# ML estimates for real and hypothetical materials (not simulated directly)

Calculations on Fr2La2Mn2S9 (P21/c) with ML-r²SCAN+rVV10 yield an energy separation to the next conduction band of the same spin of 0.00 eV. Calculations on CeCuI6 (C2/m) with ML-r²SCAN+rVV10 yield an energy separation to the next conduction band of the same spin of 0.03 eV. With ML-DFT (r2SCAN), we obtain for K2NaPuF6 (Fm-3m) an energy separation to the next conduction band of the same spin of 0.03 eV. With ML-DFT (r2SCAN), we obtain for CuAs4O11 (P-1) an energy separation to the next conduction band of the same spin of 1.05 eV. Calculations on MoB2O6 (C2) with ML-DFT (r2SCAN) yield an energy separation to the next conduction band of the same spin of 0.10 eV. Calculations on RbPr2IrO6 (P21/c) with ML-DFT (r2SCAN) yield an energy separation to the next conduction band of the same spin of 0.00 eV. With ML-r²SCAN+U, we obtain for BiGdO3 (R3m) an energy separation to the next conduction band of the same spin of 0.78 eV. Calculations on SrCoO2Br (Cmcm) with ML-r²SCAN+U yield an energy separation to the next conduction band of the same spin of 0.07 eV. With ML-r²SCAN+rVV10, we obtain for C12H24Al2F8GdNa5O21 (R32) an energy separation to the next conduction band of the same spin of 0.01 eV. Calculations on Rb2MoOF5 (I4mm) with ML-r²SCAN+U+rVV10 yield an energy separation to the next conduction band of the same spin of 0.03 eV. With ML-r²SCAN+rVV10, we obtain for LaCuTe2 (P-1) an energy separation to the next conduction band of the same spin of 0.23 eV. With ML-r²SCAN+U, we obtain for RbMgBMoO6 (C2/m) an energy separation to the next conduction band of the same spin of 0.02 eV. Calculations on Cs2KRa2MnMoF14 (C2/m) with ML-r²SCAN+U yield an energy separation to the next conduction band of the same spin of 1.77 eV. Calculations on Ba2GdNbO6 (P212121) with ML-DFT (r2SCAN) yield an energy separation to the next conduction band of the same spin of 0.03 eV. Calculations on CaV3(BO3)4 (P1) with ML-r²SCAN+U yield an energy separation to the next conduction band of the same spin of 0.09 eV. With ML-DFT (r2SCAN), we obtain for BaSr3Cu8(LaO3)8 (P222) an energy separation to the next conduction band of the same spin of 0.01 eV. Calculations on Pb2NiF6 (Aem2) with ML-r²SCAN+U yield an energy separation to the next conduction band of the same spin of 0.12 eV. Calculations on Fr2PbPuSe4 (P2/m) with ML-r²SCAN+rVV10 yield an energy separation to the next conduction band of the same spin of 0.04 eV. With ML-r²SCAN+rVV10, we obtain for KReH2Cl8 (P-1) an energy separation to the next conduction band of the same spin of 1.30 eV. With ML-r²SCAN+U, we obtain for RbCoAlF6 (Imma) an energy separation to the next conduction band of the same spin of 0.75 eV. With ML-DFT (r2SCAN), we obtain for Na4GeRuO6 (C2) an energy separation to the next conduction band of the same spin of 0.07 eV. Calculations on Rb3GdSb2O6 (P-3m1) with ML-DFT (r2SCAN) yield an energy separation to the next conduction band of the same spin of 0.43 eV. With ML-r²SCAN+U, we obtain for Ba2YMn2F11 (P32) an energy separation to the next conduction band of the same spin of 0.73 eV. With ML-r²SCAN+U, we obtain for GdY3Fe4O12 (Pm) an energy separation to the next conduction band of the same spin of 0.02 eV. With ML-r²SCAN+U, we obtain for YCoTeO6 (P-31c) an energy separation to the next conduction band of the same spin of 0.00 eV. Calculations on Sr2EuAs2O8 (P63/m) with ML-DFT (r2SCAN) yield an energy separation to the next conduction band of the same spin of 1.42 eV. Calculations on CsSn2NpCl6 (R3) with ML-r²SCAN+rVV10 yield an energy separation to the next conduction band of the same spin of 0.03 eV. With ML-r²SCAN+U+rVV10, we obtain for MgV2Br6 (C2/m) an energy separation to the next conduction band of the same spin of 0.03 eV. With ML-r²SCAN+U, we obtain for Mn(ClO4)F (P-1) an energy separation to the next conduction band of the same spin of 0.13 eV. With ML-r²SCAN+U+rVV10, we obtain for bismuth manganese oxynitrate (Bi3Mn4O12(NO3)) (P312) an energy separation to the next conduction band of the same spin of 0.04 eV. With ML-r²SCAN+U, we obtain for RaCuCoF6 (C2) an energy separation to the next conduction band of the same spin of 2.96 eV. Calculations on GdPS4 (I41/acd) with ML-DFT (r2SCAN) yield an energy separation to the next conduction band of the same spin of 0.00 eV.